1. amorphous scandium-germanium-selenium-sulfur (26 at.% Sc, 34 at.% Ge, 16 at.% Se and 24 at.% S): ML-r2SCAN+rVV10 (remark: a learned potential made the glass) ΔE_form -0.90 eV/atom
2. amorphous silicon-antimony-sulfur (12 at.% Si, 7 at.% Sb and 81 at.% S): ML-r2SCAN+rVV10 (remark: a learned potential made the glass) ΔE_form -0.17 eV/atom
3. amorphous Ge49As10Se29S12: ML-r2SCAN+rVV10 (remark: a learned potential made the glass) ΔE_form -0.07 eV/atom
4. amorphous tungsten-molybdenum-boron (40 at.% W, 34 at.% Mo and 26 at.% B): ML-r2SCAN meta-GGA (remark: a learned potential made the glass) ΔE_form 0.12 eV/atom
5. amorphous W-La-Mg-K-O (cation ratio W:La:Mg:K = 71:19:5:5): ML-r2SCAN+rVV10 (remark: a learned potential made the glass) ΔE_form -2.57 eV/atom
6. amorphous Si57Al31B12 oxynitride with 5% N: ML-r2SCAN+rVV10 (remark: a learned potential made the glass) ΔE_form -2.84 eV/atom
7. amorphous Ge25Ga15Sb10Te50: ML-r2SCAN+rVV10 (remark: a learned potential made the glass) ΔE_form -0.06 eV/atom
8. amorphous P79W11Si10: ML-r2SCAN meta-GGA (remark: a learned potential made the glass) ΔE_form -0.04 eV/atom
9. amorphous Zn-Si-W-O (cation ratio Zn:Si:W = 53:32:15): ML-r2SCAN+rVV10 (remark: a learned potential made the glass) ΔE_form -2.24 eV/atom
10. amorphous B73Hf27 at 2.404 g/cm³: ML-r2SCAN+rVV10 (remark: a learned potential made the glass) ΔE_form -0.35 eV/atom
11. amorphous Hf47Si34Al19 oxynitride with 50% N: ML-r2SCAN+rVV10 (remark: a learned potential made the glass) ΔE_form -2.35 eV/atom
12. amorphous Sn44Ta31Fe25 oxide: ML-r2SCAN+rVV10 (remark: a learned potential made the glass) ΔE_form -2.28 eV/atom
13. amorphous Sc-Al-Ti-O (cation ratio Sc:Al:Ti = 58:38:4): ML-r2SCAN+rVV10 (remark: a learned potential made the glass) ΔE_form -3.56 eV/atom
14. amorphous Zr92Si8 oxide: ML-r2SCAN+rVV10 (remark: a learned potential made the glass) ΔE_form -3.61 eV/atom
15. amorphous Hf-Y-Si-Zr-O (cation ratio Hf:Y:Si:Zr = 37:32:18:13): ML-r2SCAN+rVV10 (remark: a learned potential made the glass) ΔE_form -3.65 eV/atom
16. amorphous Ti-Pb-O (cation ratio Ti:Pb = 71:29): ML-r2SCAN+rVV10 (remark: a learned potential made the glass) ΔE_form -2.89 eV/atom
17. amorphous nickel-nitrogen (86 at.% Ni and 14 at.% N): ML-r2SCAN meta-GGA (remark: a learned potential made the glass) ΔE_form 0.16 eV/atom
18. amorphous La56B28Hf16 oxynitride with 13% N: ML-r2SCAN+rVV10 (remark: a learned potential made the glass) ΔE_form -3.23 eV/atom
19. amorphous Sn75Ga13Nb12 oxide: ML-r2SCAN+rVV10 (remark: a learned potential made the glass) ΔE_form -1.91 eV/atom
20. amorphous bismuth-titanium-tellurium-sulfur (12 at.% Bi, 9 at.% Ti, 70 at.% Te and 9 at.% S): ML-r2SCAN+rVV10 (remark: a learned potential made the glass) ΔE_form -0.12 eV/atom
21. amorphous tantalum-silicon-tellurium (6 at.% Ta, 24 at.% Si and 70 at.% Te): ML-r2SCAN+rVV10 (remark: a learned potential made the glass) ΔE_form -0.02 eV/atom
22. amorphous Zr41N41Lu16Ba2: ML-r2SCAN meta-GGA (remark: a learned potential made the glass) ΔE_form -1.42 eV/atom
23. amorphous Si37B32Al31 oxide: ML-r2SCAN+rVV10 (remark: a learned potential made the glass) ΔE_form -2.87 eV/atom
24. amorphous B-Ca-Si-O (cation ratio B:Ca:Si = 60:21:19): ML-r2SCAN+rVV10 (remark: a learned potential made the glass) ΔE_form -2.81 eV/atom
25. amorphous Co54Hf21Nb19Ta6: ML-r2SCAN meta-GGA (remark: a learned potential made the glass) ΔE_form -0.03 eV/atom
26. amorphous Te-Y-In-Ga-O (cation ratio Te:Y:In:Ga = 60:19:12:9): ML-r2SCAN+rVV10 (remark: a learned potential made the glass) ΔE_form -1.76 eV/atom
27. amorphous niobium-germanium (51 at.% Nb and 49 at.% Ge): ML-r2SCAN meta-GGA (remark: a learned potential made the glass) ΔE_form -0.16 eV/atom
28. amorphous Si73Al22Ge5 oxide: ML-r2SCAN+rVV10 (remark: a learned potential made the glass) ΔE_form -2.92 eV/atom
29. amorphous Si-Ba-O (cation ratio Si:Ba = 61:39): ML-r2SCAN+rVV10 (remark: a learned potential made the glass) ΔE_form -3.16 eV/atom
30. amorphous Co72B23Nb5: ML-r2SCAN meta-GGA (remark: a learned potential made the glass) ΔE_form 0.00 eV/atom
31. amorphous copper-zirconium (56 at.% Cu and 44 at.% Zr): ML-r2SCAN meta-GGA (remark: a learned potential made the glass) ΔE_form -0.06 eV/atom
32. amorphous aluminum-selenium-sulfur (17 at.% Al, 39 at.% Se and 44 at.% S): ML-r2SCAN+rVV10 (remark: a learned potential made the glass) ΔE_form -0.29 eV/atom